Surrogate-model predictions

At the ML-estimated HSE06 level, a complex of Mn substituting for Hf and a Sr atom occupying a Hf site in HfO2 (Pca21) shows an energy released by the reaction Mn_Hf(+1) + Sr_Hf(0) → Mn_Hf–Sr_Hf(+1) of 0.68 eV.

According to surrogate HSE06, W(C) diffusing via V(C) in charge state -1 in SiC (4H) has a migration energy of 4.16 eV.